# Properties predicted by machine learning for real and hypothetical materials

Within ML-r2SCAN+rVV10 with HSE06 band edges, a film of Rh(111) on Ta₂O₅(100) (B-type pentoxide type) is found to have an electron injection barrier of 1.21 eV.
a film of Sb(0001) on LaScO₃(010) (orthorhombic perovskite type) was studied in ML-r2SCAN+rVV10 with HSE06 band edges, where its electron injection barrier equals 2.94 eV.
Within ML-r2SCAN+rVV10 with HSE06 band edges, Pd(001) on Al2O3(100) (β-gallia structure) is found to have an electron injection barrier of 3.07 eV.
Within ML-r2SCAN+rVV10 with HSE06 band edges, Ag(001) on SiO2(111) (α-cristobalite structure) is found to have an electron injection barrier of 4.58 eV.
Within ML-r2SCAN+rVV10 with HSE06 band edges, a film of TiN(001) on ZrO₂(210) (polar orthorhombic hafnia structure) is found to have an electron injection barrier of 1.27 eV.
Within ML-r2SCAN+rVV10 with HSE06 band edges, a film of Cu₃Au(111) on BaO-terminated BaZrO₃(001) (cubic perovskite type) is found to have an electron injection barrier of 2.09 eV.
a film of Mo(110) on Sr-terminated SrSnO₃(010) (orthorhombic perovskite type) was studied in ML-r2SCAN+rVV10 with HSE06 band edges, where its electron injection barrier equals -0.13 eV.
Within ML-r2SCAN+rVV10 with HSE06 band edges, a film of Ti(0001) on ZrO₂(110) (polar orthorhombic hafnia structure) is found to have an electron injection barrier of 1.05 eV.
a film of La(111) on Y₂SiO₅(001) (X2 oxyorthosilicate type) was studied in ML-r2SCAN+rVV10 with HSE06 band edges, where its electron injection barrier equals 1.96 eV.
Within ML-r2SCAN+rVV10 with HSE06 band edges, a film of Tl(0001) on In₂O₃(112̄0) (corundum structure) is found to have an electron injection barrier of -0.57 eV.
a film of Ir(001) on SrF₂(111) (fluorite type) was studied in ML-r2SCAN+rVV10 with HSE06 band edges, where its electron injection barrier equals 4.28 eV.
a film of AgMg(110) on ZrSiO₄(101) (zircon type) was studied in ML-r2SCAN+rVV10 with HSE06 band edges, where its electron injection barrier equals 1.87 eV.
Within ML-r2SCAN+rVV10 with HSE06 band edges, a film of Zn(0001) on LiAlO₂(100) (γ-LiAlO2 type) is found to have an electron injection barrier of 2.31 eV.
Within ML-r2SCAN+rVV10 with HSE06 band edges, a film of Cu(001) on BaO(110) (rock salt type) is found to have an electron injection barrier of 0.76 eV.
a film of CuZn(110) on AlN(101̄0) (wurtzite type) was studied in ML-r2SCAN+rVV10 with HSE06 band edges, where its electron injection barrier equals 3.08 eV.
Within ML-r2SCAN+rVV10 with HSE06 band edges, a film of Na(110) on BaF₂(110) (fluorite type) is found to have an electron injection barrier of 1.76 eV.
Within ML-r2SCAN+rVV10 with HSE06 band edges, a film of Mg(0001) on KTaO₃(110) (cubic perovskite type) is found to have an electron injection barrier of -0.61 eV.
Within ML-r2SCAN+rVV10 with HSE06 band edges, a film of TiN(001) on MgTiO₃(0001) (ilmenite type) is found to have an electron injection barrier of 0.73 eV.
a film of Pb(111) on Zr-terminated SrZrO₃(101) (orthorhombic perovskite type) was studied in ML-r2SCAN+rVV10 with HSE06 band edges, where its electron injection barrier equals 1.97 eV.
Re(0001) on YVO4(110) (zircon structure) was studied in ML-r2SCAN+rVV10 with HSE06 band edges, where its electron injection barrier equals 0.45 eV.
a film of TiAl(101) on GeO₂(110) (rutile structure) was studied in ML-r2SCAN+rVV10 with HSE06 band edges, where its electron injection barrier equals 0.48 eV.
Sn(100) on LaOBr(001) (matlockite structure) was studied in ML-r2SCAN+rVV10 with HSE06 band edges, where its electron injection barrier equals 1.50 eV.
Within ML-r2SCAN+rVV10 with HSE06 band edges, a film of Al(001) on Sr-terminated SrHfO₃(101) (orthorhombic perovskite type) is found to have an electron injection barrier of 1.47 eV.
Within ML-r2SCAN+rVV10 with HSE06 band edges, Nb(110) on HfGeO4(001) (scheelite structure) is found to have an electron injection barrier of 1.83 eV.